At the ML-r2SCAN level, Mg8Cd4Te9Se3 (space group Ibca) shows a predicted band gap of 2.05 eV.
According to ML-r2SCAN, Zr2Al6CdGa (space group P-43m) has a predicted band gap of 0.00 eV.
According to ML-r2SCAN, LaRu2Sn (space group P6_3/mmc) has a predicted band gap of 0.00 eV.
According to ML-r2SCAN, PaTa (space group I4/m) has a predicted band gap of 0.00 eV.
At the ML-r2SCAN+rVV10 level, La4Mg6In15CuRh (space group Pmn21) shows a predicted band gap of 0.00 eV.
According to ML-r2SCAN+U+rVV10, Hf2Mg3Mn3Ni2Pb3Cl30 (space group P-1) has a predicted band gap of 2.36 eV.
According to ML-r2SCAN, La3Mg2In11Sn2N18 (space group P3) has a predicted band gap of 0.67 eV.
At the ML-r2SCAN level, TaGe3B4Se4O6 (space group R3c) shows a predicted band gap of 0.37 eV.
At the ML-r2SCAN level, BaCa5Y3HfPd2 (space group Imm2) shows a predicted band gap of 0.00 eV.
According to ML-r2SCAN, MnZn4Cu3 (space group I4/mmm) has a predicted band gap of 0.00 eV.
According to ML-r2SCAN+rVV10, RbAsCl4 (space group P2_1/c) has a predicted band gap of 3.66 eV.
According to ML-r2SCAN, Sr2Ag6ZnPd (space group C2/m) has a predicted band gap of 0.00 eV.
At the ML-r2SCAN+rVV10 level, YBi4Te7 (space group P-3m1) shows a predicted band gap of 0.00 eV.
According to ML-r2SCAN, Ag3AsO3 (space group I-43m) has a predicted band gap of 1.09 eV.
According to ML-r2SCAN+rVV10, ordered K2.5Li0.5As0.5P0.5 (space group Pbam) has a predicted band gap of 0.72 eV.
At the ML-r2SCAN level, Hf2RuAu6 (space group C2/m) shows a predicted band gap of 0.00 eV.